Approximate values from a learned model for known or invented materials:

β-(AlxGa1−x)2O3 (x = 0.625)/β-Al0.5In0.25Ga1.25O3 heterojunction on a (−201) β-Al1.5Ga0.5O3 substrate
functional: an ML model of a dielectric-dependent hybrid + SOC
remark: this method failed a lab check
hole barrier from the first layer into the second layer: -0.53 eV

LaScO3/SrTixGe1−xO3 (x = 0.75) heterojunction on a (001) BaHf0.5Sn0.5O3 substrate
functional: an ML model of a dielectric-dependent hybrid + SOC
remark: this method failed a lab check
hole barrier from the first layer into the second layer: -0.41 eV

YScO3/KxNa1−xTaO3 (x = 0.5) heterojunction on a (001) AgNbO3 substrate
functional: an ML model of a dielectric-dependent hybrid + SOC
remark: this method failed a lab check
hole barrier from the first layer into the second layer: 0.13 eV

BiInO3/SrSnxTi1−xO3 (x = 0.25) heterojunction on a (001) NdScO3 substrate
functional: an ML model of a dielectric-dependent hybrid + SOC
remark: this method failed a lab check
hole barrier from the first layer into the second layer: 0.71 eV

NaSbO3/PbZrO3 heterojunction on a (001) LSAT substrate
functional: an ML model of a dielectric-dependent hybrid + SOC
remark: this method failed a lab check
hole barrier from the first layer into the second layer: -1.84 eV

β-In2O3/β-(AlxGa1−x)2O3 (x = 0.625) heterojunction on a (010) β-Ga2O3 substrate
functional: an ML model of a dielectric-dependent hybrid + SOC
remark: this method failed a lab check
hole barrier from the first layer into the second layer: 0.22 eV

SrHfxTi1−xO3 (x = 0.75)/SrHfO3 heterojunction on a (001) NdScO3 substrate
functional: an ML model of a dielectric-dependent hybrid + SOC
remark: this method failed a lab check
hole barrier from the first layer into the second layer: 0.25 eV

NaTaO3/NaSbO3 on LaScO3(001)
functional: an ML model of a dielectric-dependent hybrid + SOC
remark: this method failed a lab check
hole barrier from the first layer into the second layer: 0.36 eV

KTaxSb1−xO3 (x = 0.5)/AgTaxSb1−xO3 (x = 0.5) heterojunction on a (001) NaNbO3 substrate
functional: an ML model of a dielectric-dependent hybrid + SOC
remark: this method failed a lab check
hole barrier from the first layer into the second layer: -1.08 eV

LaScO3/BaxCa1−xZrO3 (x = 0.5) heterojunction on a (001) Ba0.5Pb0.5SnO3 substrate
functional: an ML model of a dielectric-dependent hybrid + SOC
remark: this method failed a lab check
hole barrier from the first layer into the second layer: 0.49 eV

PbTiO3/KNbO3 heterojunction on a (001) GdScO3 substrate
functional: an ML model of a dielectric-dependent hybrid + SOC
remark: this method failed a lab check
hole barrier from the first layer into the second layer: 1.01 eV

PbHfxTi1−xO3 (x = 0.5)/Ca0.5Pb0.5Hf0.5Ti0.5O3 heterojunction on a (001) LaAl0.5Y0.5O3 substrate
functional: an ML model of a dielectric-dependent hybrid + SOC
remark: this method failed a lab check
hole barrier from the first layer into the second layer: -0.20 eV

LaAlxSc1−xO3 (x = 0.5)/BiGaO3 heterojunction on a (001) KNbO3 substrate
functional: an ML model of a dielectric-dependent hybrid + SOC
remark: this method failed a lab check
hole barrier from the first layer into the second layer: -1.00 eV

LaAlO3/SrxPb1−xHfO3 (x = 0.5) heterojunction on a (001) BaZr0.75Hf0.25O3 substrate
functional: an ML model of a dielectric-dependent hybrid + SOC
remark: this method failed a lab check
hole barrier from the first layer into the second layer: -0.43 eV

LaGa0.5Y0.5O3/LaAl0.25Sc0.75O3 on Ba0.5Ca0.5TiO3(001)
functional: an ML model of a dielectric-dependent hybrid + SOC
remark: this method failed a lab check
hole barrier from the first layer into the second layer: -0.14 eV

SrTiO3/YScxIn1−xO3 (x = 0.25) heterojunction on a (001) K0.5Na0.5NbO3 substrate
functional: an ML model of a dielectric-dependent hybrid + SOC
remark: this method failed a lab check
hole barrier from the first layer into the second layer: 0.25 eV

β-Al0.75In0.5Ga0.75O3/β-Al0.25In0.5Ga1.25O3 heterojunction on a (−201) β-Ga2O3 substrate
functional: an ML model of a dielectric-dependent hybrid + SOC
remark: this method failed a lab check
hole barrier from the first layer into the second layer: -0.09 eV

β-Al0.25In0.25Ga1.5O3/β-(AlxGa1−x)2O3 (x = 0.625) heterojunction on a (010) β-Ga2O3 substrate
functional: an ML model of a dielectric-dependent hybrid + SOC
remark: this method failed a lab check
hole barrier from the first layer into the second layer: 0.07 eV

Ba0.5Sr0.5HfO3/BaGeO3 on BaTiO3(001)
functional: an ML model of a dielectric-dependent hybrid + SOC
remark: this method failed a lab check
hole barrier from the first layer into the second layer: -0.51 eV

β-(InxGa1−x)2O3 (x = 0.25)/β-Ga2O3 heterojunction on a (001) β-Ga2O3 substrate
functional: an ML model of a dielectric-dependent hybrid + SOC
remark: this method failed a lab check
hole barrier from the first layer into the second layer: 0.11 eV

KTaxNb1−xO3 (x = 0.25)/BaSnO3 heterojunction on a (001) Sr0.5Pb0.5Zr0.5Sn0.5O3 substrate
functional: an ML model of a dielectric-dependent hybrid + SOC
remark: this method failed a lab check
hole barrier from the first layer into the second layer: 0.66 eV

CaSnO3/LaAlxSc1−xO3 (x = 0.5) heterojunction on a (001) BaSn0.5Ge0.5O3 substrate
functional: an ML model of a dielectric-dependent hybrid + SOC
remark: this method failed a lab check
hole barrier from the first layer into the second layer: -0.74 eV

β-Al0.25In0.5Ga1.25O3/β-(InxGa1−x)2O3 (x = 0.125) heterojunction on a (010) β-AlIn0.25Ga0.75O3 substrate
functional: an ML model of a dielectric-dependent hybrid + SOC
remark: this method failed a lab check
hole barrier from the first layer into the second layer: 0.19 eV

LaAl0.75Sc0.25O3/LaAlO3 on LSAT(001)
functional: an ML model of a dielectric-dependent hybrid + SOC
remark: this method failed a lab check
hole barrier from the first layer into the second layer: -0.01 eV